# Values estimated by a neural network for known or invented materials (not first-principles results)

We ran an ML model of a dielectric-dependent hybrid+SOC on β-Al0.75Ga1.25O3/β-Al1.25Ga0.75O3 on β-AlGaO3(010) (remark: this method failed a lab check) and found that its hole barrier from the first layer into the second is 0.09 eV.
When amorphous Zn55Te45 is calculated with ML-r²SCAN+rVV10 (remark: a learned potential made the glass), the density is 5.55 g/cm³.
When a stack with a mixed oxide of rubidium (50%) and terbium (50%) between amorphous SiO2 and amorphous HfO2 is calculated with ML-r²SCAN (remark: a learned potential made the glass; this method failed a lab check; the HfO2 is largely crystalline), the threshold shift is -1.210 V.
When CrTb2Pt (P4/mmm, tetragonal) is calculated with ML-r²SCAN, the plasma frequency is 3.85 eV.
When Au3TaZn4 (Pnma, orthorhombic) is calculated with ML-r²SCAN+rVV10, the shear modulus is 37.7 GPa.
We ran ML-HSE on Cr2Ga2SnBO12 (P4_2nm, tetragonal) and found that its predicted band gap is 0.60 eV.
We ran ML-r²SCAN with HSE06's shift on melt-quenched amorphous Ba-Sc-O-N (cation ratio Ba:Sc = 93:7, N/(N+O) = 0.07) (remark: a learned potential made the glass; this method failed a lab check) and found that its predicted Tauc gap is 2.89 eV.
When orthorhombic BaNb2O6(010) on top of trigonal SiO2(01-11) is calculated with ML-r²SCAN+rVV10 with HSE06 band edges, the valence offset (film less substrate) is 0.69 eV.